Estimates, from a fitted model

Columns: ML-estimated static dielectric constant ε_s; ML-estimated average volume per atom [Å³/atom]; ML-estimated bulk modulus K [GPa]; ML-estimated fundamental band gap [eV]; ML-estimated formation enthalpy [eV/atom]
NbLi₃S₄ = 7.4 21.1 22.5 3.1 -1.30
Ba2Dy0.5Tm0.5NbCe0.018O6.04 = 39.4 15.00 143 3.8 -3.44
PbZn₂O₄ (R3̄, no. 148) = 14.2 12.41 149 2.1 -1.42
Sm₀.₁Nd₀.₉ScO₃ = 23.9 12.97 174 5.5 -3.88
ClBiMoWO8 = 21.4 15.00 63 2.8 -1.71
Tl₂.₅₁Ba₂Cu₀.₄₉O₆ = 20.3 16.35 102 1.7 -1.64
HfHoO₄Cl = 13.6 14.81 114 4.3 -3.22
barium aluminum niobate (C2/m, no. 12) = 22.0 12.81 160 3.9 -3.32
BeAlSiO4(OAg) = 8.1 10.32 150 4.6 -2.72
SrSiP₂O₈ = 7.6 11.65 86 7.9 -2.96
Ce3N4 = 29.4 15.66 132 1.5 -1.65
Nb₃VBa₅O₁₅ = 33.7 14.49 105 3.3 -3.17
Ba2HoNbCe0.0171Dy0.0009O6.036 = 39.7 15.02 147 3.8 -3.44
Ag₆Cr₅Tl₄O₂₀ = 10.9 14.94 52 1.8 -1.23
Cd₀.₄Zr₀.₆O₂ (P4₂/nmc, no. 137) = 20.4 12.27 169 4.0 -2.79
Fe₁₀Mg₆O₂₁ = 14.0 10.57 167 2.0 -2.19
Y₁₂GeS₂₀ = 15.7 22.3 77 2.7 -2.20
RbGe₂BiO₆ = 11.4 16.20 51 3.5 -1.78
Sr₂YbP₀.₈As₀.₂Ce₀.₀₁₈O₆.₀₄ = 14.5 13.62 118 3.9 -3.33
In₀.₉₈Rb₀.₀₂Br₃ (C2/m, no. 12) = 7.7 31.0 14.2 3.6 -1.11
PbSn₀.₄Ti₀.₆O₃ = 702 13.14 102 3.3 -2.15
PrScH₀.₆O₂.₄ = 19.5 12.98 138 3.7 -3.28
CsTmSO₃Cl₂ = 6.3 23.8 20.7 5.5 -2.35
Li₂BaSb₂O₇ = 13.8 12.45 91 3.7 -2.19